Estimated by a model fitted to DFT

Interstitially diffusing Sb carrying total charge -1 in zinc-blende AlAs was studied in ML-r2SCAN, where its migration barrier equals 0.96 eV. The +3 state of Sc_int in ZnSe (F-43m) (zinc-blende) was studied in ML-r2SCAN, where its kinetic barrier to long-range diffusion equals 1.33 eV. Migration of the vanadium interstitial in rhombohedral lanthanum aluminate (R3̄c, no. 167) (charge state +3) was studied in ML-predicted hybrid DFT (HSE06), where its migration barrier equals 1.86 eV. Se_O bound to a nearest-neighbour O vacancy with charge 0 in Ga2O3 (C2/m) (β-phase) was studied in ML-estimated HSE06, where its rate-limiting migration barrier equals 3.68 eV.